Learned estimates of DFT results for real and hypothetical materials (not calculations):

We ran ML-r2SCAN+rVV10 with HSE06 band edges on orthorhombic CsCuO(110) on monoclinic BiVO4(11-1), fit 2 and found that its valence band offset Ev(CsCuO) − Ev(BiVO4) is 2.0 eV.
When Fm-3m Rb2Te(111) on I-42d CuGaSe2(110) is calculated with ML-r2SCAN+rVV10 with HSE06 band edges, the valence band offset Ev(Rb2Te) − Ev(CuGaSe2) is 0.7 eV.
When perovskite YScO3(001) on β-TeO3(11-20), fit 2 is calculated with ML-r2SCAN+rVV10 with HSE06 band edges, the valence band offset Ev(YScO3) − Ev(TeO3) is 1.1 eV.
When rhombohedral CuInO2(11-20) on cubic GaAs(110) is calculated with ML-r2SCAN+rVV10 with HSE06 band edges, the valence band offset Ev(CuInO2) − Ev(GaAs) is -0.8 eV.